{"formula": "CaScO(LaO3)", "sg": "Pnma", "case": "(2 1 0) face", "xc": "ML-r2SCAN", "ionization potential [eV]": 5.24}
{"formula": "RbFeO2", "sg": "R-3m", "case": "(01-12) surface", "xc": "ML-r2SCAN+U", "ionization potential [eV]": 3.28}
{"formula": "CsNpSe2F", "sg": "P21/m", "case": "(001) surface", "xc": "ML-r2SCAN+rVV10", "ionization potential [eV]": 4.20}
{"formula": "FrK2Sb", "sg": "Fm-3m", "case": "(210) surface", "xc": "ML-r2SCAN", "ionization potential [eV]": 2.03}
{"formula": "Ca4In(SH)S5", "sg": "P3m1", "case": "(0001) face", "xc": "ML-r2SCAN+rVV10", "ionization potential [eV]": 5.56}
{"formula": "CdPSe2S", "sg": "C2/m", "case": "(100) surface", "xc": "ML-r2SCAN+rVV10", "ionization potential [eV]": 5.92}
{"formula": "BiZrTaO6", "sg": "P4_2nm", "case": "(1 1 0) face", "xc": "ML-r2SCAN", "ionization potential [eV]": 6.77}
{"formula": "BaMnS2", "sg": "P4/nmm", "case": "(1 0 1) face", "xc": "ML-r2SCAN+rVV10", "ionization potential [eV]": 4.54}
{"formula": "Cd2P2O7", "sg": "C2/m", "case": "(20-1) surface", "xc": "ML-r2SCAN+rVV10", "ionization potential [eV]": 7.71}
{"formula": "CsAlF6", "sg": "R-3m", "case": "(1 1 -1) face", "xc": "ML-r2SCAN", "ionization potential [eV]": 9.32}
{"formula": "CaSi2Te5", "sg": "Cmce", "case": "(001) surface", "xc": "ML-r2SCAN", "ionization potential [eV]": 5.58}
{"formula": "Sc6UO12", "sg": "R-3", "case": "(0001) surface", "xc": "ML-r2SCAN", "ionization potential [eV]": 6.76}
{"formula": "LaYO3", "sg": "P3m1", "case": "(01-12) face", "xc": "ML-r2SCAN+rVV10", "ionization potential [eV]": 4.76}
{"formula": "Ba4ZnS5", "sg": "I-4", "case": "(2 1 0) face", "xc": "ML-r2SCAN", "ionization potential [eV]": 4.42}
{"formula": "AlN", "sg": "P6_3mc", "case": "(11-20) face", "xc": "ML-r2SCAN", "ionization potential [eV]": 5.95}
{"formula": "CaGeS2", "sg": "P2_1/m", "case": "(1 2 -1) face", "xc": "ML-r2SCAN+rVV10", "ionization potential [eV]": 4.39}
{"formula": "CaMg3As6O18Br2", "sg": "P-1", "case": "(0 0 1) face", "xc": "ML-r2SCAN+rVV10", "ionization potential [eV]": 7.90}
{"formula": "Cs2MnV2O7", "sg": "C2/c", "case": "(1 0 -1) face", "xc": "ML-r2SCAN+rVV10", "ionization potential [eV]": 3.87}
{"formula": "Sc3AsS3", "sg": "I4_132", "case": "(1 0 0) face", "xc": "ML-r2SCAN", "ionization potential [eV]": 5.08}
{"formula": "LiGdS2", "sg": "R-3m", "case": "(0001) surface", "xc": "ML-r2SCAN", "ionization potential [eV]": 4.98}
{"formula": "BaPbTeO6", "sg": "P312", "case": "(0001) face", "xc": "ML-r2SCAN+rVV10", "ionization potential [eV]": 4.82}
{"formula": "La2ZnSiO6", "sg": "R-3", "case": "(10-14) face", "xc": "ML-PBEsol", "ionization potential [eV]": 6.06}
{"formula": "MgGe2Se5", "sg": "Pnma", "case": "(0 0 1) face", "xc": "ML-r2SCAN+rVV10", "ionization potential [eV]": 6.02}
{"formula": "Bi4O5F2", "sg": "P2_1", "case": "(0 1 1) face", "xc": "ML-r2SCAN", "ionization potential [eV]": 5.58}
{"formula": "Sr7Te4O19", "sg": "C2/m", "case": "(1 0 0) face", "xc": "ML-r2SCAN+rVV10", "ionization potential [eV]": 5.46}
{"formula": "NiTe(ScO3)2", "sg": "R-3", "case": "(0001) surface", "xc": "ML-r2SCAN+rVV10", "ionization potential [eV]": 5.16}
{"formula": "LaAl(BO3)2", "sg": "C2/c", "case": "(1 1 0) face", "xc": "ML-r2SCAN", "ionization potential [eV]": 6.95}
{"formula": "Rb2MnFeH6", "sg": "P31m", "case": "(10-10) face", "xc": "ML-r2SCAN", "ionization potential [eV]": 2.25}
{"formula": "SrGaTaO5", "sg": "C2/c", "case": "(1 0 -2) face", "xc": "ML-r2SCAN", "ionization potential [eV]": 6.25}
{"formula": "BiMg3Al5Te9", "sg": "P1", "case": "(10-1) surface", "xc": "ML-r2SCAN+rVV10", "ionization potential [eV]": 5.43}
{"formula": "CsBF4", "sg": "Pnma", "case": "(0 0 1) face", "xc": "ML-r2SCAN", "ionization potential [eV]": 9.00}
{"formula": "KCdScBr6", "sg": "P-31c", "case": "(10-11) face", "xc": "ML-r2SCAN+rVV10", "ionization potential [eV]": 6.96}